Surrogate-model predictions

- tetragonal TaAs(001)/tetragonal Co₂B(110): ML-estimated r²SCAN+rVV10 interfacial work of separation 4.73 J/m^2
- P6/mmm AlB2(0001) on Pm-3m Sr3BiN(110): ML-estimated r²SCAN+rVV10 (remark: this method failed a lab check: work of separation) interfacial work of separation 1.26 J/m^2
- tetragonal Hf₃Te₂(001)/tetragonal MoSi₂(101): ML-estimated r²SCAN+rVV10 interfacial work of separation 0.52 J/m^2
- Mg-terminated KMgF₃(001) (cubic perovskite type) with a Ta(110) overlayer: ML-estimated r²SCAN+rVV10 (remark: this method failed a lab check: a work of adhesion's change between two substrates) interfacial work of separation 0.61 J/m^2
- P6/mmm CoSn(10-10) on Cmcm ZrSi(010): ML-estimated r²SCAN+rVV10 interfacial work of separation 2.99 J/m^2
- cubic AgCl(110)/fluorite CaF₂(110): ML-estimated r²SCAN+rVV10 interfacial work of separation 0.73 J/m^2
- Fm-3m BaTe(100) on I-4 ZnAl2Se4(001): ML-estimated r²SCAN+rVV10 interfacial work of separation 0.67 J/m^2
- CsCl-type PrHg(111)/rhombohedral Ti₈C₅(0001): ML-estimated r²SCAN+rVV10 interfacial work of separation 2.66 J/m^2
- CsCl-type YbIn(100)/rhombohedral KLaS₂(10-11): ML-estimated r²SCAN+rVV10 (remark: this method failed a lab check: work of separation) interfacial work of separation 0.79 J/m^2
- orthorhombic CoB(001)/loellingite FeAs₂(010): ML-estimated r²SCAN+rVV10 (remark: this method failed a lab check: work of separation) interfacial work of separation 2.71 J/m^2
- cubic Pd₃Sn(100)/hexagonal PtSn(10-10): ML-estimated r²SCAN+rVV10 interfacial work of separation 2.63 J/m^2
- L21 Co₂FeAl(100)/rock-salt InTe(100): ML-estimated r²SCAN+rVV10 interfacial work of separation 2.19 J/m^2
- cubic InSb(100)/cubic CaSe(100): ML-estimated r²SCAN+rVV10 interfacial work of separation 0.37 J/m^2
- orthorhombic CaZrO₃(100)/trigonal SnSe₂(0001): ML-estimated r²SCAN+rVV10 interfacial work of separation 0.5 J/m^2
- P6/mmm ThIr5(0001) on P6/mmm YCu5(11-21): ML-estimated r²SCAN+rVV10 interfacial work of separation 4.46 J/m^2
- Pnma CoB(001) on Fm-3m HfB12(111): ML-estimated r²SCAN+rVV10 interfacial work of separation 5.43 J/m^2
- orthorhombic SiSe₂(010)/cubic MgRh₂O₄(100): ML-estimated r²SCAN+rVV10 interfacial work of separation 1.84 J/m^2
- rhombohedral Zr₃O(10-11)/cubic ZnAl₂O₄(100): ML-estimated r²SCAN+rVV10 (remark: this method failed a lab check: work of separation) interfacial work of separation 3.48 J/m^2
- hexagonal Ti₂GaC(0001)/orthorhombic BaPbO₃(110): ML-estimated r²SCAN+rVV10 (remark: this method failed a lab check: work of separation) interfacial work of separation 4.88 J/m^2
- orthorhombic Ta₅B₆(010)/pyrite-type PdSb₂(100): ML-estimated r²SCAN+rVV10 interfacial work of separation 2.55 J/m^2
- perovskite NdScO₃(100)/cubic PtP₂(110): ML-estimated r²SCAN+rVV10 interfacial work of separation 1.5 J/m^2
- rhombohedral Ca₂AsI(10-11)/cubic AlAs(110): ML-estimated r²SCAN+rVV10 interfacial work of separation 0.48 J/m^2
- monoclinic CuNbO₃(110)/cubic BP(100): ML-estimated r²SCAN+rVV10 interfacial work of separation 2.96 J/m^2
- cubic LaRh₂(100)/bcc W(110): ML-estimated r²SCAN+rVV10 interfacial work of separation 4.3 J/m^2
- VC(110) (rock salt type) with a TiAl(101) overlayer: ML-estimated r²SCAN+rVV10 (remark: this method has passed no lab check, and failed one on pairs that react) interfacial work of separation 4.76 J/m^2
- monoclinic Sc₂Si₂O₇(010)/orthorhombic BaCl₂(100): ML-estimated r²SCAN+rVV10 interfacial work of separation 0.71 J/m^2
- rhombohedral Ti₂O₃(11-20)/hexagonal PtSn(10-11): ML-estimated r²SCAN+rVV10 interfacial work of separation 1.58 J/m^2
- bcc V(110)/cubic CsBr(110): ML-estimated r²SCAN+rVV10 (remark: this method failed a lab check: work of separation) interfacial work of separation 0.55 J/m^2
- tetragonal Bi₂O₂Te(101)/cubic Ge(111): ML-estimated r²SCAN+rVV10 interfacial work of separation 1.06 J/m^2
- Pm-3m ZrRu(110) on R-3m TlSbTe2(11-20): ML-estimated r²SCAN+rVV10 (remark: this method failed a lab check: work of separation) interfacial work of separation 2.08 J/m^2
- CsCl-type TlCl(100)/hexagonal LaSeF(10-10): ML-estimated r²SCAN+rVV10 interfacial work of separation 0.29 J/m^2
- cubic LaSn₃(100)/hexagonal ZrB₂(10-11): ML-estimated r²SCAN+rVV10 interfacial work of separation 2.11 J/m^2